Estimated by a model fitted to DFT

Calculations on P-6m2 NbN(10-11) on I4/mmm SrGa4(101) with ML-predicted r2SCAN+rVV10 yield a work of interfacial separation of 2.66 J/m2.

Calculations on cubic YIr₂(111) on top of hexagonal NbSe₂(0001) with ML-predicted r2SCAN+rVV10 yield a work of interfacial separation of 2.4 J/m2.